ML estimates for materials that may not exist:

Q: What does ML-DFT (r2SCAN) give for rhombohedral Sr₂PuNpMo₃N₈ (space group R3m, no. 160)?
A: The resistivity at 300 K is 99 μΩ cm.

Q: What does ML-DFT (r2SCAN) give for rhombohedral BaPtPd (space group R-3m, no. 166)?
A: The resistivity at 300 K is 46.3 μΩ cm.